Neural-network predictions for known or invented materials (not simulated directly):

Crystal & Functional & Shortest interfacial contact distance [angstrom] \\
\hline
MgO (100) (Fm-3m) covered by KMgF3 (100) (Pm-3m) & ML-r²SCAN+rVV10 & 2.1 \\